crystal	symmetry	system	functional	remark	result
ZnAlAsS	R3m, #160	Si_Al, optimal growth conditions for forming the defect	ML-r2SCAN with HSE06 band edges	further charges may be stable	midgap formation energy 0.4 eV
ZnGaAlTiN4	Pc	Sn on Ti's site	an ML model of the study of a defect (r2SCAN, against HSE06's band edges)	further charges may be stable	E_form (mid-gap Fermi level, growth conditions favoring the defect) 0.7 eV
CdSiN2	Pna21, #33	Ta_Si	an ML model of the study of a defect (r2SCAN, against HSE06's band edges)	further charges may be stable	E_form (mid-gap Fermi level, growth conditions favoring the defect) 0.5 eV
In4AlP5	I-4	interstitial Ag	an ML model of the study of a defect (r2SCAN+rVV10, against HSE06's band edges, with one trapped carrier's self-interaction removed)	further charges may be stable	E_form (mid-gap Fermi level, growth conditions favoring the defect) 1.7 eV
K3InV2O8 (potassium indium vanadium oxide)	P-3m1, #164	K_i, optimal growth conditions for forming the defect	ML-r2SCAN with HSE06 band edges	further charges may be stable	midgap formation energy 0.4 eV
Ba2ZrTiO6 (barium zirconium titanium oxide)	Fm-3m, #225	Cu_i, optimal growth conditions for forming the defect	ML-r2SCAN with HSE06 band edges	further charges may be stable	midgap formation energy 2.9 eV
Sr2Ga2Se6 (strontium gallium selenide)	R-3, #148	Cl_Se, optimal growth conditions for forming the defect	ML-r2SCAN+rVV10 with HSE06 band edges	further charges may be stable	midgap formation energy 0.8 eV
In6MoO12	R-3	Dy on In's site	an ML model of the study of a defect (r2SCAN, against HSE06's band edges)	further charges may be stable	E_form (mid-gap Fermi level, growth conditions favoring the defect) 0.5 eV
BaYCuSe3 (barium yttrium copper selenide)	Cmcm, #63	N_Se, optimal growth conditions for forming the defect	ML-r2SCAN+rVV10 with HSE06 band edges	further charges may be stable	midgap formation energy 2.4 eV
mullite-type Bi2Al4O9	-	Cd_Bi	an ML model of the study of a defect (r2SCAN, against HSE06's band edges)	further charges may be stable	E_form (mid-gap Fermi level, growth conditions favoring the defect) 1.0 eV
SrIn2O4 (strontium indium oxide)	P21/c, #14	Cl_O, optimal growth conditions for forming the defect	ML-r2SCAN with HSE06 band edges	further charges may be stable	midgap formation energy 0.6 eV
TaON	P21/c	interstitial N	an ML model of the study of a defect (r2SCAN, against HSE06's band edges)	further charges may be stable	E_form (mid-gap Fermi level, growth conditions favoring the defect) 5.2 eV